At the ML-r²SCAN level, Zn$_{5}$Ir$_{4}$ [Immm] shows a universal anisotropy index of 1.4.

According to ML-r2SCAN+rVV10, Al$_{2}$VSe$_{4}$ [P-3m1] has a universal anisotropy index of 2.3.

At the ML-r2SCAN+U level, Ra$_{8}$TbTa$_{2}$Fe$_{5}$B$_{4}$O$_{28}$ [Cmmm] shows a universal anisotropy index of 0.25.

According to ML-r²SCAN, Ba$_{2}$NiHf$_{3}$ [P-62m] has a universal anisotropy index of 0.9.

According to ML-r²SCAN, Ca$_{3}$Zn$_{7}$Ga$_{4}$ [C2/m] has a universal anisotropy index of 0.5.

According to ML-r²SCAN, Ti$_{5}$VAl$_{2}$ [P-4m2] has a universal anisotropy index of 0.27.

According to ML-r2SCAN+rVV10, AlSF [P3m1] has a universal anisotropy index of 6.

At the ML-r²SCAN level, Y$_{6}$Cr$_{11}$Co$_{4}$Pt$_{23}$ [P4mm] shows a universal anisotropy index of 0.27.

According to ML-r²SCAN, KAgAu2O4 [Cc] has a universal anisotropy index of 3.

At the ML-r²SCAN level, CaPtZn2 [Cmcm] shows a universal anisotropy index of 1.1.

At the ML-r²SCAN level, LaYIr$_{2}$Al [Imm2] shows a universal anisotropy index of 0.8.

According to ML-r2SCAN+U, Ca$_{2}$P$_{3}$O$_{8}$ [C2/m] has a universal anisotropy index of 3.

According to ML-r2SCAN+rVV10, Cu$_{3}$NiSiS$_{5}$ [Pmmn] has a universal anisotropy index of 0.5.

According to ML-r²SCAN, CuIr2O6 [P42/mnm] has a universal anisotropy index of 3.

According to ML-r²SCAN, Cu$_{5}$AgTe$_{4}$As$_{2}$ [P4/mbm] has a universal anisotropy index of 0.8.

According to ML-r²SCAN, La$_{4}$TaGa$_{4}$Si$_{3}$Rh$_{8}$ [Cmcm] has a universal anisotropy index of 0.22.